Rough figures, taken from calculations and perturbed at random

Calculations on a fluorine divacancy (V_F–V_F) in CaF₂ in Fm3̄m, no. 225 with approximate HSE06 yield an E_bind for V_F⁻ + V_F⁰ -> (V_F-V_F)⁻ (positive = bound) of 0.69 eV.
With approximate HSE06, we obtain for As substituting for Si complexed with an O monovacancy (As_Si–V_O) in low quartz (SiO₂) an E_bind for neutral defects (positive = bound) of 2.24 eV.
With approximate HSE06, we obtain for a substitutional Zn impurity complexed with a Co interstitial (Zn_Si–Coᵢ) in diamond cubic Si in Fd3̄m, no. 227 an E_bind for Zn_Si⁰ + Coᵢ⁺ -> (Zn_Si-Coᵢ)⁺ (positive = bound) of 0.7 eV.
Calculations on F substituting for N complexed with In substituting for Ga (F_N–In_Ga) in wurtzite GaN in P6₃mc, no. 186 with approximate HSE06 yield an E_bind for n-type limit, E_F = E_c (positive = bound) of 1 eV.
With approximate HSE06, we obtain for Ga on Al's site next to Sc on Al's site in wurtzite AlN in P63mc an E_bind for neutral defects (positive = bound) of -0.18 eV.
Calculations on C on O's site next to Mg on In's site in bixbyite In2O3 in Ia-3 with approximate HSE06 (remark: C_O–Mg_In(+5) may not be converged; C_O(+6) may not be converged) yield an E_bind for E_F = E_v + E_g/2 (positive = bound) of 3.6 eV.
Calculations on Sc on Hf's site next to a vacancy of O in HfO2 in Pca21 with approximate HSE06 yield an E_bind for Sc_Hf⁰ + V_O²⁺ -> (Sc_Hf-V_O)²⁺ (positive = bound) of 0.02 eV.
With approximate HSE06, we obtain for Al substituting for Zn complexed with Cu substituting for Zn (Al_Zn–Cu_Zn) in wurtzite ZnO in P6₃mc, no. 186 an E_bind for neutral defects (positive = bound) of 0.31 eV.
Calculations on Sn substituting for Ga complexed with Zn substituting for Ga (Sn_Ga–Zn_Ga) in zinc-blende GaAs in F4̄3m, no. 216 with approximate HSE06 yield an E_bind for p-type limit, E_F = E_v (positive = bound) of 0.33 eV.
With approximate HSE06, we obtain for Al on Si's site next to interstitial O in β-Si3N4 in P63/m an E_bind for Al_Si⁰ + Oᵢ⁰ -> (Al_Si-Oᵢ)⁰ (positive = bound) of 0.5 eV.
With approximate HSE06, we obtain for F on O's site next to Ga on Sn's site in alpha-SnO in P4/nmm an E_bind for F_O⁺ + Ga_Sn⁻ -> (F_O-Ga_Sn)⁰ (positive = bound) of 0.68 eV.
With approximate HSE06, we obtain for C substituting for O complexed with N substituting for O (C_O–N_O) in ordered Hf₀.₅Zr₀.₅O₂ in Pc, no. 7 (chemically ordered alloy) (remark: a level of C_O–N_O may be missing) an E_bind for C_O⁺ + N_O⁻ -> (C_O-N_O)⁰ (positive = bound) of 1.55 eV.
With approximate HSE06, we obtain for Be substituting for Ga complexed with Sn substituting for Ga (Be_Ga–Sn_Ga) in monoclinic Ga₂O₃ an E_bind for n-type limit, E_F = E_c (positive = bound) of 0.66 eV.
With approximate HSE06, we obtain for Be substituting for In complexed with an In monovacancy (Be_In–V_In) in zinc-blende InP in F4̄3m, no. 216 (remark: Be_In–v_In(0) can rearrange into a lower defect; the host may rearrange around Be_In–v_In(0); Be_In–v_In can rearrange into a lower defect; v_In(0) can rearrange into a lower defect; the host may rearrange around v_In(0); v_In can rearrange into a lower defect) an E_bind for Be_In⁻ + V_In⁰ + h⁺ -> (Be_In-V_In)⁰ (positive = bound) of 1.83 eV.
Calculations on Zr on Y's site next to a vacancy of O in cubic Y2O3 in Ia-3 with approximate HSE06 yield an E_bind for Zr_Y⁺ + V_O⁺ -> (Zr_Y-V_O)²⁺ (positive = bound) of 0.02 eV.
Calculations on Hf substituting for La complexed with a H interstitial (Hf_La–Hᵢ) in A-La₂O₃ with approximate HSE06 yield an E_bind for Hf_La⁺ + Hᵢ⁻ -> (Hf_La-Hᵢ)⁰ (positive = bound) of 0.75 eV.